# Neural-network predictions for known or invented materials

the interface of In0.625Al0.375As0.5625P0.4375 with Al0.125Ga0.875As0.8125Sb0.1875, pseudomorphic on InP(001) was studied in ML-HSE06 + spin-orbit coupling (remark: this method failed a lab check), where its hole barrier from the first layer into the second equals -0.56 eV.
ZnPt3O4 in P2/m was studied in ML-DFT-r2SCAN, where its resistivity at 300 K equals 7.2 μΩ cm.
Within ML-r2SCAN+D3, non-crystalline S0.64As0.2Ga0.16 (remark: a learned potential made the glass) is found to have a predicted gap without tail states of 1.84 eV.
Within ML-r2SCAN with HSE06 band edges, the point defect Br_O in monoclinic Sc2O3 in C2/m, monoclinic (remark: further charges may be stable) is found to have a transition level above valence band (+1/0) of 4.83 eV.
The neutral point defect V_Ni in orthorhombic Rh2NiSb in Pmmn, orthorhombic (under nickel-rich conditions) was studied in ML-DFT-r2SCAN, where its formation energy equals 0.28 eV.
A (110) slab of triclinic MgPO3 in P-1, triclinic (from the bulk band edges) was studied in ML-DFT-HSE06, where its ionization potential equals 7.82 eV.
A neutral Ta vacancy in Ti2TaZn3 in P4/mmm (Ta-rich) was studied in ML-DFT-r2SCAN, where its formation energy equals 1.95 eV.
The neutral point defect V_Pd in orthorhombic SrPdIn4 in Cmcm, orthorhombic (under palladium-rich conditions) was studied in ML-DFT-r2SCAN, where its formation energy equals 1.70 eV.
A (010) slab of monoclinic TiP2O7 in P21/c, monoclinic (from the bulk band edges) was studied in ML-DFT-HSE06, where its ionization potential equals 10.71 eV.
amorphous K75Hf25 oxide was studied in ML-r2SCAN+rVV10 (remark: a learned potential made the glass), where its density equals 4.61 g/cm³.
The point defect O_i in monoclinic Ca2TiSn2O8 in C2/m, monoclinic was studied in ML-r2SCAN with HSE06 band edges (remark: further charges may be stable), where its transition level above valence band (+1/0) equals 1.33 eV.
monolayer Sb2Te3 on TaN(110) was studied in ML-r2SCAN+rVV10 with HSE06 band edges (remark: this method failed a lab check), where its electron barrier equals -0.16 eV.
Within ML-r2SCAN+rVV10 with HSE06 band edges, Nb3Te (111) on a magnesium phosphide (110) substrate (remark: this method failed a lab check) is found to have an electron barrier of 0.33 eV.
The (10-12) surface of Ba3SrSi2O8 in P-3m1 was studied in ML-DFT-r2SCAN, where its ionization potential equals 4.74 eV.
Within ML-r2SCAN+U+rVV10, a (010) slab of triclinic Mg(BF4)F in P-1, triclinic is found to have a surface energy of 0.42 J/m2.
Within ML-DFT-r2SCAN, monoclinic BaSn(AsO4)2 in C2/m, monoclinic is found to have a hole mass of 2.72 m_e.
Within ML-r2SCAN+rVV10, triclinic C10F7VO2 in P-1, triclinic is found to have an electron effective mass of 8.8 m_e.
The (111) surface of SrLa2Pd4 in P4/mmm was studied in ML-DFT-PBEsol, where its work function equals 2.91 eV.
Within ML-DFT-r2SCAN, dilute-limit Fe incorporation in tetragonal Cd in I41/amd, tetragonal is found to have a heat of solution from its element of 1.39 eV.
the interface of gallium antimonide with In0.125Al0.875As0.4375Sb0.5625, pseudomorphic on InP(001) was studied in ML-HSE06 + spin-orbit coupling (remark: this method failed a lab check), where its hole barrier from the first layer into the second equals 0.76 eV.
Within ML-r2SCAN with HSE06 band edges, an AuPb3/cadmium telluride (001) Schottky contact (remark: this method failed a lab check) is found to have an electron barrier of 0.35 eV.
Within ML-DFT-r2SCAN, La2ZrIrGe4 in Amm2 is found to have a plasma frequency of 3.18 eV.
Within ML-r2SCAN+rVV10, Nb3Pt (110)/barium zirconate (110) (remark: this method failed a lab check) is found to have a work of separation of 2.35 J/m².
hexagonal AgTa2S4 in P63/mmc, hexagonal was studied in ML-r2SCAN+rVV10, where its formation energy equals -1.06 eV/atom.
Within ML-r2SCAN, quasi-harmonic to first order, triclinic LiRaLaTeO6 in P-1, triclinic is found to have a mean linear thermal expansion at 300 K by r2SCAN of 13.6 10⁻⁶/K.
Within ML-DFT-r2SCAN, dilute-limit La incorporation in tetragonal Sn in I41/amd, tetragonal is found to have a heat of solution from its element of -1.61 eV.
monoclinic TlInBiS4 in C2/m, monoclinic (temperature: 300 K) was studied in ML-DFT-r2SCAN, where its isotopically pure lattice thermal conductivity equals 0.70 W/(m K).
Within ML-RPBE, the (132) surface of Mo5C6 in Cmmm is found to have an adsorption energy of H by RPBE of -0.33 eV.
ZnSe0.3125Te0.6875/In0.5625Ga0.4375As0.8125Sb0.1875 on ZnSe(110) was studied in ML-HSE06 + spin-orbit coupling (remark: this method failed a lab check), where its electron barrier from the first layer into the second equals -0.79 eV.
the interface between amorphous Ta0.9Zr0.1O2.45 and 1L-MoS2 was studied in ML-r2SCAN with hybrid band edges (remark: a learned potential made the glass; this method failed a lab check), where its electron barrier equals 1.15 eV.
tetragonal Cs2CdGeTe4 in I-42m, tetragonal was studied in ML-DFT-HSE06 (remark: without LO-TO splitting), where its highest zone-center phonon equals 223 cm-1.
Within ML-r2SCAN+rVV10, t-ZrO2 (100)/MgAu (110) (remark: this method failed a lab check) is found to have a work of separation of 1.49 J/m².